Learned estimates of DFT results for real and hypothetical materials

According to ML-hybrid DFT (HSE06), Li9GeBiAs3Se13 (P212121) has an estimated band gap E_g of 1.64 eV.

At the ML model of a dielectric-dependent hybrid with spin–orbit coupling level, the SrZrxHf1−xO3 (x = 0.25)–KNbO3 heterointerface on BaSnO3(001) (remark: this method failed a lab check) shows a CBO (KNbO3 − SrZr0.25Hf0.75O3) of -2.85 eV.

According to ML-DFT (r2SCAN), the (010) surface of Hf7ZrScBi3N (Immm) has a vacuum work function of 3.55 eV.

At the ML model of the study of a defect (r2SCAN, against HSE06's band edges) level, interstitial Ag in SrTi4O9 (Pmmn) (remark: further charges may be stable) shows an energy of formation of the defect with the Fermi energy at the gap centre, in the growth limit that favours it of 0.79 eV.

At the ML-r2SCAN+rVV10 level, Gd4Si3TeS13 (R3c) shows a ΔE_f of -1.42 eV/atom.

According to an ML model of a learned potential, amorphous Si0.75Ti0.17Y0.08O1.17N0.53 has a volumetric mass density of 2.96 g/cm3.

According to ML-DFT (r2SCAN), Tl2SrO4 (Pnma) has an estimated band gap E_g of 0.59 eV.

According to ML-r2SCAN on a learned potential's paths, selenium vacancy hopping in CdGa2Se4 (I-4) (ion charge: -2, path: the easiest) has a migration energy ΔE_m of 1.19 eV.

At the ML-r2SCAN+U level, AcNiOsO6 (P312) shows a conduction-band effective mass of 2.8 m_e.

According to ML-DFT (r2SCAN), Ba3YGa3 (P63/mmc) has a shear modulus of 15.0 GPa.

At the ML-r2SCAN+rVV10 level, amorphous C95H5 at 3.044 g/cm³ (remark: a learned potential made the glass) shows a Young's modulus of 677 GPa.

At the ML-DFT (r2SCAN) level, Na4U3NpN8 (R-3m) shows a shear modulus of 55 GPa.